Estimates for ideal, clean interfaces

Compound, Method, Remark, Interface separation energy [J/m²]
P6_3/mmc WSe2(0001) on I4/mmm Rb2HgO2(001), estimated r²SCAN+rVV10, -, 0.2
Pm-3m CuAu3(111) on P4_2/mnm ZnF2(101), estimated r²SCAN+rVV10, this method failed a lab check: work of separation, 0.7